Output of a DFT surrogate for real and hypothetical materials:

ML-DFT-r2SCAN run on ordered Hf0.5Ti0.5GeO4 (space group I-4m2) finished: m_h = 2.47 m0
ML-DFT-HSE06 run on CaB2TeO6 (space group P21/c) finished: estimated bandgap = 4.91 eV
an ML model of a dielectric-dependent hybrid with spin–orbit coupling run on La0.5Y0.5InO3/Sr0.5Pb0.5Zr0.5Ti0.5O3 on NdScO3(001) (remark: this method failed a lab check) finished: VBM of La0.5Y0.5InO3 relative to Sr0.5Pb0.5Zr0.5Ti0.5O3 = -0.66 eV
ML-r2SCAN with HSE06 band edges run on TiOs/AlGaN2(0001) interface (remark: this method failed a lab check) finished: Schottky barrier Φ_n = 0.93 eV
ML-DFT-r2SCAN run on CaTbSc9Tl2Ga6 (space group R-3m) finished: Drude plasma frequency = 1.93 eV
ML-r2SCAN+rVV10 with HSE06 band edges run on Cu2CdGeTe4(103)/SnTe(100) heterointerface, lattice match 2 finished: VBM of Cu2CdGeTe4 relative to SnTe = -0.51 eV
ML-r2SCAN+rVV10 run on RbDyZnTe3 (space group Cmcm) finished: m_e* = 0.51 m0
ML-DFT-PBEsol run on LaCu4Zn(110) (space group Cmmm) finished: surface energy per unit area = 1.36 J m⁻²
ML-DFT-r2SCAN run on Nd4Fe2Ni2C4H (space group P4_2/mmc) finished: bulk modulus = 119 GPa
ML-r2SCAN+rVV10 run on Cs2AgI5 (space group Fmmm) finished: m_h = 0.58 m0
ML-r2SCAN+rVV10 with HSE06 band edges run on C2/m Hf2Te(100) on P63mc ZnO(11-20) (remark: this method failed a lab check) finished: Schottky barrier Φ_n = -0.11 eV
ML-DD-r2SCANH with spin-orbit coupling run on Y2TaO4(AsO4) (space group C2/c) finished: estimated bandgap = 6.83 eV